Estimates from a network trained on simulations for materials that may not exist (not simulated directly)

Compound & Space group & Case & Functional & Remark & Ionization potential (IP) [eV] \\
\hline
monoclinic MgGeO$_{3}$ (magnesium metagermanate) & P2$_{1}$/c, monoclinic & (012) surface plane, from the bulk band edges & ML-HSE & - & 8.74 \\
monoclinic AgTiO(VO$_{4}$) & C2/c, monoclinic & (100) surface plane, from the bulk band edges & ML-r²SCAN & - & 6.51 \\
monoclinic RbHfAsS & P2$_{1}$/m, monoclinic & (001) surface plane, from the bulk band edges & ML-r2SCAN+rVV10 & - & 1.72 \\
monoclinic Bi$_{3}$In$_{5}$S$_{12}$ & P2$_{1}$/m, monoclinic & (20-1) surface plane, from the bulk band edges & ML-HSE & - & 6.69 \\
monoclinic ZnCdO$_{2}$ & C2/m, monoclinic & (31-1) surface plane, from the bulk band edges & ML-HSE & - & 5.91 \\
orthorhombic Zn$_{2}$SiO$_{4}$ (zinc silicate) & Pnma, orthorhombic & (101) surface plane, from the bulk band edges & ML-HSE & - & 8.29 \\
tetragonal CuNiVO$_{4}$ & P4$_{1}$22, tetragonal & (110) surface plane, from the bulk band edges & ML-HSE & - & 5.96 \\
Dy2SiO4Se & Pbcm & (111) surface, from the bulk band edges & ML-r²SCAN & 4f levels left out & 5.22 \\
orthorhombic Ba$_{2}$Y$_{2}$O$_{5}$ & Pbca, orthorhombic & (001) surface plane, from the bulk band edges & ML-r²SCAN & - & 3.91 \\
monoclinic Sr$_{9}$Ca$_{6}$Co$_{5}$N$_{10}$O$_{5}$ & P2$_{1}$/m, monoclinic & (11-1) surface plane, from the bulk band edges & ML-r²SCAN & - & 2.34 \\
tetragonal Ag$_{2}$CdSnO$_{4}$ & I-42m, tetragonal & (001) surface plane, from the bulk band edges & ML-HSE & - & 6.12 \\
orthorhombic Ni$_{2}$AlO$_{2}$(BO$_{3}$) & Pbam, orthorhombic & (021) surface plane, from the bulk band edges & ML-HSE & - & 7.08 \\
triclinic BaLu$_{6}$Sn$_{2}$SeO$_{15}$ & P1, triclinic & (011) surface plane, from the bulk band edges & ML-HSE & - & 5.69 \\
monoclinic Sr$_{2}$Cd(AlO$_{3}$)$_{2}$ & C2/m, monoclinic & (001) surface plane, from the bulk band edges & ML-r²SCAN & - & 4.51 \\
TlV4FeO12 & P222 & (011) surface, from the bulk band edges & ML-HSE & - & 8.98 \\
tetragonal MgMoS$_{4}$ & P-42m, tetragonal & (001) surface plane, from the bulk band edges & ML-HSE & - & 6.54 \\